Machine-learning estimates, not calculations

## Si, Pd-Li pair (Pd<sub>Si</sub>–Li<sub>i</sub>)
surrogate HSE06 results
association energy for (Pd<sub>Si</sub>-Li<sub>i</sub>)<sup>-</sup> formed from Pd<sub>Si</sub><sup>-</sup> + Li<sub>i</sub><sup>+</sup> + e⁻ (isolated defects minus complex): 0.9 eV